Estimates, from a fitted model

Columns: ML-estimated elastic constant C11 [GPa]; ML-estimated thermal conductivity κ [W m⁻¹ K⁻¹]; ML-estimated melting point [K]; ML-estimated Debye temperature [kelvin]; ML-estimated enthalpy of formation ΔH_f [eV per atom]
ZnCsF3 81, 2.01, 991, 272, -2.86
Ta7Ga2C6 440, 18.6, 2605, 443, -0.64
Zr5CoSb9 167, 7.2, 1552, 295, -0.67
Tb3NdO6 230, 2.90, 2470, 385, -3.83
NdV0.9Ta0.1O4 215, 6.0, 2044, 391, -3.20
Zr(TeO4)2 265, 5.6, 1508, 489, -1.79
Pt2CrMg 271, 39.6, 1869, 310, -0.55
cubic Cd3Ta (space group #225) 162, 42.4, 1299, 250, 0.15
Ni4FeSm 183, 21.3, 1499, 344, -0.27
Sn3Te7 39.0, 0.81, 804, 152, -0.21
cubic PbMg0.44Ta0.56O3 (space group #221) 190, 1.98, 1715, 343, -2.33
Ta0.985S1.2O0.8 247, 8.6, 1678, 254, -1.79
Lu25Sn9 107, 8.9, 1910, 194, -0.55